| Formula | Symmetry | Functional | Resistivity at 300 K [μΩ cm] |
|---|---|---|---|
| Pr4N3 | #10 | ML-DFT (r2SCAN) | 64 |
| La2Ni5Cu5 | Pmmm | ML-DFT (r2SCAN) | 20 |
| Ni3Co3Ba2Ge4 | #194 | ML-DFT (r2SCAN) | 39 |
| ScCo4Ge6 | I-42m | ML-DFT (PBEsol) | 60 |
| Sc4Al5Si3 | P2/m | ML-DFT (PBEsol) | 24 |
| V4Mn3Ru | Pmmm | ML-PBEsol with spin–orbit coupling | 17 |
| SnNi2Dy | #225 | ML-DFT (r2SCAN) | 67 |
| SnPt3C | #12 | ML-PBEsol with spin–orbit coupling | 41 |